# Neural-network predictions for real and hypothetical materials (not first-principles results)

[ML-DFT-r2SCAN] Al2MgN2(10-11) (R-3m): ionization potential (IP) = 3.7 eV
[ML-DFT-r2SCAN] CaB2C2 (Ibam), (001) surface: ionization potential (IP) = 1.7 eV
[ML-DFT-r2SCAN] Cu2WMoO8 (C2/m), (110) surface: ionization potential (IP) = 7.6 eV
[ML-r²SCAN+rVV10] LaLu3O6 (R-3c), (10-14) surface: ionization potential (IP) = 5.0 eV
[ML-r²SCAN+rVV10] La2CuTiSe5 (Cmc21), (010) surface: ionization potential (IP) = 4.8 eV
[ML-DFT-r2SCAN] V2Pt2O9(001) (Cmce): ionization potential (IP) = 7.1 eV
[ML-DFT-r2SCAN] CoGaAl2O6 (Cm), (10-1) surface: ionization potential (IP) = 6.2 eV
[ML-r²SCAN+rVV10] Mg2SiSnB4O12 (Pmmn), (121) surface: ionization potential (IP) = 7.0 eV
[ML-r²SCAN+rVV10] NbNa3S4(100) (I-43m): ionization potential (IP) = 6.0 eV
[ML-DFT-r2SCAN] MgCr2S4 (C2/m), (001) surface: ionization potential (IP) = 5.8 eV
[ML-r²SCAN+U+rVV10] Ge2SiO6 (C2/m), (13-2) surface: ionization potential (IP) = 8.1 eV
[ML-DFT-r2SCAN] AlB2P2N(0001) (P3m1): ionization potential (IP) = 5.2 eV
[ML-DFT-r2SCAN] V5Ge6H2N17(02-21) (R3c): ionization potential (IP) = 5.5 eV
[ML-DFT-r2SCAN] Cu2InAlTe4 (I-4), (132) surface: ionization potential (IP) = 4.9 eV
[ML-DFT-r2SCAN] Ti5SrO11(011) (P21/c): ionization potential (IP) = 7.3 eV
[ML-DFT-r2SCAN] YNa3At2Br4(010) (P21/c): ionization potential (IP) = 6.2 eV
[ML-r²SCAN+rVV10] AgCd2InSe4 (I-42m), (102) surface: ionization potential (IP) = 5.8 eV
[ML-DFT-r2SCAN] spinel Sc2CdS4(100): ionization potential (IP) = 6.1 eV
[ML-DFT-r2SCAN] InEr3S3O3(100) (Cmc21) (remark: 4f levels left out): ionization potential (IP) = 5.6 eV
[ML-r²SCAN+rVV10] NaCaO2H(010) (Cmcm): ionization potential (IP) = 4.0 eV
[ML-DFT-r2SCAN] LiVO4H2(201) (C2/c): ionization potential (IP) = 7.4 eV
[ML-DFT-r2SCAN] PdSbO4(001) (P21/c): ionization potential (IP) = 6.5 eV
[ML-DFT-r2SCAN] Ti2Ba5N6(132) (P-1): ionization potential (IP) = 1.7 eV
[ML-DFT-r2SCAN] ZrSn3Mg2Ca2O12(100) (P41): ionization potential (IP) = 5.4 eV